ML-r2SCAN+rVV10 and r2SCAN predicts that CsRb3Li2HfTe7 (P21) has a magnitude of the hydrostatic piezoelectric coefficient dh of 2.16 pC/N.